Estimated by a model fitted to DFT

| Formula | Symmetry | System | Theory | Remark | Result |
|---|---|---|---|---|---|
| β-Ga2O3 | - | 0 state of Pd interstitial | estimated r2SCAN | - | diffusion barrier 0.31 eV |
| α-Al2O3 | R-3c | nearest-neighbour pair of Ag on the Al sublattice and Sr at a site normally held by Al | ML-predicted HSE06 | shallow levels aren't counted | +1/0 transition level relative to the CBM (downward) 7.22 eV |
| monoclinic HfO2 | - | complex of La at a site normally held by Hf and the N interstitial at nearest-neighbour separation | estimated HSE06 | - | binding energy (positive if they attract) (La_Hf(-1) + N_i(+3) → La_Hf–N_i(+2)) 1.22 eV |
| wurtzite ZnO | P63mc | C on O's site next to S on O's site | ML-predicted HSE06 | shallow levels aren't counted | thermodynamic +2/+1 level above the valence band 1 eV |
| ZrO2 | - | Hf interstitial in charge state +4, tetragonal | estimated r2SCAN | - | diffusion barrier 2.76 eV |
| Si-I | - | La on Si's site next to Pt on Si's site | ML-predicted HSE06 | shallow levels aren't counted | depth of the +1/0 level below the CBM 0.54 eV |
| hexagonal La2O3 | - | N on O's site next to N on O's site | ML-HSE06 | shallow levels aren't counted | transition level above valence band (+1/-2) 2.76 eV |
| wurtzite AlN | - | H at an interstitial site adjacent to Mn at an interstitial site | ML-HSE06 | shallow levels aren't counted | location of ε(+4/+3) above the valence band edge 0.28 eV |
| zinc-blende GaP | - | complex of a vacancy on the Ga site and a K interstitial | surrogate HSE06 | shallow levels aren't counted | -1/-2 transition level relative to the CBM (downward) 1.68 eV |
| β-Si3N4 | - | C on N's site next to C on N's site | ML-predicted HSE06 | - | Fermi-level-dependent binding energy at the valence band's top 0.44 eV |
| BeO | P63mc | Hf_int, q = +4, wurtzite | estimated r2SCAN | - | energy barrier for diffusion (excluding formation) 2.91 eV |
| wurtzite GaN | - | first-neighbour pair formed by the Co interstitial and the Be_i defect | surrogate HSE06 | shallow levels aren't counted | ε(+4/+3) − E_V 0.65 eV |